Estimates, from a fitted model

Each compound, then its ML-estimated bandgap [electron-volts]
Rb3AsW3O13 | 3.5
Hg3Sb2(TeCl4)2 | 3.0
Sr2NiOsO6 | 0.62
Nd0.5Pr0.5ZnAsO | 1.7
CeS2Tl (P21/c) | 1.9
manganese gadolinium niobium oxide Mn2GdNbO6 | 2.4
rubidium lanthanum copper selenide RbLa2CuSe4 | 1.8
Sc3BTe3O3 | 1.2
strontium mercury arsenide Sr2HgAs2 | 0.72
strontium niobium cobalt oxide Sr2Nb2Co2O9 | 2.3
aluminum yttrium chloride Al0.05Y0.95Cl1.88 | 1.5
FeAs3 | 0.23
Ge0.06Pb0.9Se0.94S0.1 | 0.32
Ca3CrP3 | 0.68
manganese barium zinc telluride Mn0.96Ba0.04ZnTe2 (F-43m) | 2.1
Cr3Cu2S8Zr | 0.8
potassium lithium arsenide K2.1Li0.9As | 1.2
Ba2Sn5Bi4Te14 | 0.29
ZrS1.35Se0.65 | 1.5
Sn0.99Ge0.01S | 1.1
Ba4Ru2.85Sn0.15O10 | 0.35
SmAs5O14 | 4.5
Li2CaSi0.3Ge0.7O4 | 6.1
AgTa3(SeO6)2 | 3.7